Learned estimates of DFT results for possibly hypothetical materials (not calculations).

- C34H28ScV4O10 (space group P-1): ML-r²SCAN+rVV10 hole mass 20.4 m_e
- CsF6NaRbY (space group Pnma): ML-hybrid DFT (HSE06) estimated band gap 8.84 eV
- a-B–Ti–O (19 at.% B, 17.5 at.% Ti and 63.5 at.% O): ML-r²SCAN+rVV10 (remark: a learned potential made the glass) formation energy -2.89 eV/atom
- InSe4Ti2 (space group Fd-3m): ML-DFT (r2SCAN) bulk modulus 66 GPa